Estimated by a model fitted to DFT

Q: What does surrogate r²SCAN+rVV10 give for R-3 Mo3Te4(10-11) on Pm-3m ZrRu(110)?
A: The work of separation is 2.18 J/m².

Q: What does surrogate r²SCAN+rVV10 give for the InS (100) (Pnnm)/ZnSe (110) (F-43m) interface?
A: The work of separation is 0.61 J/m².